- NbSi2–InAlAs2(001) interface: ML-DFT (r2SCAN) interface energy 1.49 J/m²
- NiSi2(111)–monolayer ZrS2 interface: ML-r2SCAN+rVV10 with HSE06 band edges (remark: this method failed a lab check) electron barrier 0.41 eV
- ScGaO3 (space group #194), scandium vacancy hopping, ion charge: 3, path: the easiest: ML-r2SCAN on a learned potential's paths migration barrier 2.57 eV
- Zr2NiIr3Si4 (space group #115): ML-DFT (r2SCAN) energy of formation -0.95 eV per atom
- LiCu2PSe4 (space group #31): ML-r2SCAN+rVV10 energy of formation -0.41 eV per atom
- Ba4CaNiF12 (space group #1): ML-r2SCAN+U+rVV10 shear modulus 26.6 GPa
- ordered Hf0.5Zr0.5NiAs2 (space group #42): ML-DFT (r2SCAN) bulk modulus 127 GPa
- calcium indate (CaIn2O4) (space group #91): ML-HSE06, on the structure from r2SCANh electronic permittivity in HSE06 3.69